Rough figures, taken from calculations and perturbed at random

Within approximate HSE06, N replacing a S atom in 2H-MoS2 (P63/mmc) is found to have a transition level above valence band (0/-1) of 0.98 eV.